{"formula": "Y4Pd15Sb", "sg": "P4/mmm", "xc": "ML-DFT (r2SCAN)", "imaginary dielectric function ε2 (interband only) at 3 eV": 18}
{"formula": "MgEuOS", "sg": "P4/nmm", "xc": "ML-DFT (r2SCAN)", "imaginary dielectric function ε2 (interband only) at 3 eV": 0.9}
{"formula": "Ga₂ErC₂", "sg": "Immm", "xc": "ML-DFT (r2SCAN)", "imaginary dielectric function ε2 (interband only) at 3 eV": 7.6}
{"formula": "Sr4Al8HgAu10", "sg": "Amm2", "xc": "ML-DFT (r2SCAN)", "imaginary dielectric function ε2 (interband only) at 3 eV": 10}
{"formula": "Sn₇GeIrCN₂", "sg": "P4/mmm", "xc": "ML-DFT (r2SCAN)", "imaginary dielectric function ε2 (interband only) at 3 eV": 17}
{"formula": "Al₄Cu₆La", "sg": "R3̄", "xc": "ML-DFT (r2SCAN)", "imaginary dielectric function ε2 (interband only) at 3 eV": 13}
{"formula": "Ba2NdPdO6", "sg": "P21/c", "xc": "ML-DFT (r2SCAN)", "imaginary dielectric function ε2 (interband only) at 3 eV": 1.8}
{"formula": "Rh₅Zr₆Ge", "sg": "Immm", "xc": "ML-DFT (r2SCAN)", "imaginary dielectric function ε2 (interband only) at 3 eV": 14}